Estimates for ideal, clean interfaces

Ca3SiO(100) covered by HfC(100); estimated r²SCAN+rVV10 (remark: this method failed a lab check: work of separation); work per unit area to separate the interface into two free surfaces: 1 J/m^2
Ta5B6(010) covered by Ru(0001); estimated r²SCAN+rVV10; work per unit area to separate the interface into two free surfaces: 6.6 J/m^2
R-3m RbDyO2(0001) on I41/amd ScVO4(100); estimated r²SCAN+rVV10; work per unit area to separate the interface into two free surfaces: 0.4 J/m^2
Fm-3m Li3Sb(111) on R-3m NaLuS2(0001); estimated r²SCAN+rVV10; work per unit area to separate the interface into two free surfaces: 0.8 J/m^2
C2/m NbAs2(20-1) on Pm-3n V3Sn(110); estimated r²SCAN+rVV10; work per unit area to separate the interface into two free surfaces: 3.9 J/m^2
Cmcm Fe3Al2Si4(010) on P21/m HfS3(001); estimated r²SCAN+rVV10 (remark: this method failed a lab check: work of separation); work per unit area to separate the interface into two free surfaces: 1.7 J/m^2
Fm-3m VH2(110) on P63/mmc Ho(0001); estimated r²SCAN+rVV10; work per unit area to separate the interface into two free surfaces: 2.8 J/m^2
Pm-3m TmAu(110) on Fd-3m Ge(110); estimated r²SCAN+rVV10 (remark: this method failed a lab check: work of separation); work per unit area to separate the interface into two free surfaces: 2.3 J/m^2
BiAlO3(11-20) covered by KMgF3(110); estimated r²SCAN+rVV10; work per unit area to separate the interface into two free surfaces: 2.1 J/m^2
I4/mmm La2O2Te(101) on I4/mmm Tb2O2Te(101); estimated r²SCAN+rVV10; work per unit area to separate the interface into two free surfaces: 1.9 J/m^2
P-6m2 MoP(0001) on I4/mmm Y2BiO2(001); estimated r²SCAN+rVV10; work per unit area to separate the interface into two free surfaces: 3.4 J/m^2
Fm-3m InTe(100) on Fd-3m Fe3O4(100); estimated r²SCAN+rVV10; work per unit area to separate the interface into two free surfaces: 1 J/m^2
DyH2(111) covered by NbPd3(101); estimated r²SCAN+rVV10; work per unit area to separate the interface into two free surfaces: 2.8 J/m^2
P4/nmm InBi(001) on Fm-3m ZrN(100); estimated r²SCAN+rVV10; work per unit area to separate the interface into two free surfaces: 1 J/m^2
P6/mmm BaAg5(10-10) on I41/amd TbPO4(100); estimated r²SCAN+rVV10 (remark: this method failed a lab check: work of separation); work per unit area to separate the interface into two free surfaces: 1 J/m^2
IrGe(011) covered by PdSi(011); estimated r²SCAN+rVV10; work per unit area to separate the interface into two free surfaces: 3.5 J/m^2